| Crystal | Method | Remark | Electron barrier from the first layer into the second [eV] |
|---|---|---|---|
| Al0.5Ga0.5As/ZnSe on GaP(001) | ML-HSE06+SOC | this method failed a lab check | 0.00 |
| interface of Cd0.375Mg0.625S0.125Te0.875 with MgSeTe (Te content 87.5%) grown on MgTe(001) | ML-HSE06+SOC | this method failed a lab check | 0.49 |
| interface of Si with Al0.8125Ga0.1875As0.5625P0.4375 grown on Si0.25Ge0.75(001) | ML-HSE06+SOC | this method failed a lab check | 0.52 |
| interface of Al0.375Ga0.625As0.375Sb0.625 with MgSSe (Se content 81.25%) grown on GaAs(110) | ML-HSE06+SOC | this method failed a lab check | 0.15 |
| In0.3125Al0.6875As0.3125P0.6875/Si0.28125Ge0.71875 on GaAs(001) | ML-HSE06+SOC | this method failed a lab check | -0.05 |
| interface of In0.5625Ga0.4375As0.9375P0.0625 with SiGe (Ge content 96.875%) grown on GaAs(001) | ML-HSE06+SOC | this method failed a lab check | 0.34 |
| interface of InP with MgSe grown on ZnSe(001) | ML-HSE06+SOC | this method failed a lab check | 0.63 |
| interface of Si0.28125Ge0.6875Sn0.03125 with Sn grown on Si0.5Ge0.5(110) | ML-HSE06+SOC | this method failed a lab check | -0.26 |
| interface of CdTe with Hg0.5Cd0.5Se0.1875Te0.8125 grown on CdTe(001) | ML-HSE06+SOC | this method failed a lab check | -0.75 |
| interface of ZnCdSe (Zn content 56.25%) with Hg0.375Zn0.625S0.3125Te0.6875 grown on ZnSe(001) | ML-HSE06+SOC | this method failed a lab check | -0.02 |
| interface of AlGaSb (Al content 18.75%) with In0.75Al0.125Ga0.125As grown on In0.75Al0.25As(001) | ML-HSE06+SOC | this method failed a lab check | -0.95 |
| interface of InAsP (P content 87.5%) with In0.5Al0.3125Ga0.1875As grown on InP(001) | ML-HSE06+SOC | this method failed a lab check | 0.07 |
| interface of In0.25Al0.125Ga0.625As with InGaP (In content 31.25%) grown on GaAs(001) | ML-HSE06+SOC | this method failed a lab check | 0.36 |
| interface of GaAsSb (Sb content 50%) with In0.5Al0.3125Ga0.1875As grown on GaAs(110) | ML-HSE06+SOC | this method failed a lab check | -0.12 |
| interface of In0.375Ga0.625As0.25Sb0.75 with AlAsSb (Sb content 87.5%) grown on Al0.125Ga0.875Sb(110) | ML-HSE06+SOC | this method failed a lab check | 0.80 |
| interface of GaP with AlAsSb (Sb content 81.25%) grown on GaSb(001) | ML-HSE06+SOC | this method failed a lab check | 0.97 |
| interface of Al0.125Ga0.875As0.375Sb0.625 with AlAsSb (Sb content 43.75%) grown on Ge(110) | ML-HSE06+SOC | this method failed a lab check | -0.17 |
| interface of MgS with AlGaAs (Al content 68.75%) grown on InP(110) | ML-HSE06+SOC | this method failed a lab check | -0.19 |
| interface of SiGe (Ge content 62.5%) with Si grown on Si0.25Ge0.75(001) | ML-HSE06+SOC | this method failed a lab check | -0.57 |
| interface of InAs with Hg0.375Cd0.625S0.375Se0.625 grown on InP(110) | ML-HSE06+SOC | this method failed a lab check | -0.21 |
| interface of InGaP (In content 50%) with InAlP (In content 81.25%) grown on Si(001) | ML-HSE06+SOC | this method failed a lab check | -0.07 |
| interface of SiGe (Ge content 34.375%) with GeSn (Sn content 12.5%) grown on Ge(110) | ML-HSE06+SOC | this method failed a lab check | 0.07 |
| interface of Hg0.625Zn0.375S0.8125Te0.1875 with GaAs grown on AlAs0.875P0.125(001) | ML-HSE06+SOC | this method failed a lab check | 0.91 |
| interface of In0.8125Al0.1875As0.5P0.5 with In0.25Al0.25Ga0.5As0.6875Sb0.3125 grown on InAs(110) | ML-HSE06+SOC | this method failed a lab check | 0.08 |
| interface of In0.375Al0.4375Ga0.1875As0.3125Sb0.6875 with InGaSb (In content 12.5%) grown on GaAs0.25Sb0.75(001) | ML-HSE06+SOC | this method failed a lab check | -0.06 |
| interface of AlPSb (Sb content 81.25%) with InGaP (In content 87.5%) grown on InP(001) | ML-HSE06+SOC | this method failed a lab check | -0.53 |
| interface of Zn0.25Cd0.75S0.5Se0.5 with ZnMgSe (Zn content 56.25%) grown on InP(110) | ML-HSE06+SOC | this method failed a lab check | 0.66 |
| interface of AlGaN (Al content 12.5%) with CdZnO (Cd content 18.75%) grown on Al0.1875Ga0.8125N(0001) | ML-HSE06+SOC | this method failed a lab check | -0.98 |
| interface of Al0.9375Ga0.0625As0.0625P0.9375 with InGaAs (In content 12.5%) grown on GaP(001) | ML-HSE06+SOC | this method failed a lab check | 0.33 |
| interface of InGaAs (In content 87.5%) with In0.75Al0.0625Ga0.1875As grown on In0.875Al0.125As(001) | ML-HSE06+SOC | this method failed a lab check | 0.10 |
| CdSe/Hg0.4375Cd0.0625Mg0.5S0.8125Se0.125Te0.0625 on GaSb(001) | ML-HSE06+SOC | this method failed a lab check | 0.07 |
| interface of CdTe with CdSe grown on InP(001) | ML-HSE06+SOC | this method failed a lab check | -0.73 |